ML estimates.

compound & symmetry & method & remark & result \\
\hline
In$_{0.1875}$Al$_{0.6875}$Ga$_{0.125}$As/In$_{0.1875}$Ga$_{0.8125}$As$_{0.75}$Sb$_{0.25}$ heterojunction on a (001) InAs$_{0.25}$P$_{0.75}$ substrate & - & ML-HSE06+SOC & this method failed a lab check & electron barrier from the first layer into the second -0.59 eV \\
(011)-oriented HfPdAu$_{2}$ surface & Pmmn & ML-DFT (r2SCAN) & - & work function 4.79 eV \\
orthorhombic Sr$_{2}$Ge(001)/rhombohedral RbTbS$_{2}$(10$\bar{1}$4) heterojunction & - & ML-r2SCAN+rVV10 with HSE06 band edges & 4f levels left out & valence offset (film less substrate) 2.62 eV \\
GaAs0.0625Sb0.9375/AlP0.125Sb0.875 on AlAs0.25Sb0.75(001) & - & ML-HSE06+SOC & this method failed a lab check & hole barrier from the first layer into the second 0.52 eV \\
RbHf$_{6}$AlHg$_{2}$S$_{19}$ & I222 & ML-r2SCAN+rVV10 & - & electron effective mass 1.09 m_e \\
HfTi2O6 & C2/c & ML-DFT (r2SCAN) & - & static dielectric constant 29.2 \\
rhombohedral BaTiF$_{6}$(11$\bar{2}$0) on orthorhombic Cu$_{3}$Al(001) & - & ML-r2SCAN+rVV10 & this method failed a lab check & work of separation 0.54 J/m² \\
interface between PtTa and a-HfO$_{2}$ & - & ML-DFT (r2SCAN) & a learned potential made the glass; this method failed a lab check & effective work function 4.03 eV \\